Estimates from a network trained on simulations for known or invented materials:

Within ML-HSE06 with spin–orbit coupling, the InP/In$_{0.4375}$Ga$_{0.5625}$P$_{0.5}$Sb$_{0.5}$ interface, strained to InAs (110) (remark: this method failed a lab check) is found to have a valence-band edge of InP above that of In$_{0.4375}$Ga$_{0.5625}$P$_{0.5}$Sb$_{0.5}$ of -0.58 eV.